ScAgTe2MoS2 [P1] | ML-DFT-r2SCAN | phonon contribution to the Helmholtz free energy (T = 600 K) -168 meV atom⁻¹
palladium diarsenide [No. 55], neutral V_As, As-rich | ML-r2SCAN+rVV10 | formation energy without structural relaxation 2.41 eV
PtRhCoCa [No. 47] | ML-DFT-r2SCAN | absorptive part of the interband relative permittivity at 1.25 eV 35.2
Sn15ScLaTe13As [No. 157] | ML-r2SCAN+rVV10 (remark: probably metallic, and in good metals electrons carry most of the heat) | minimal lattice thermal conductivity (k_min) 0.374 W m⁻¹ K⁻¹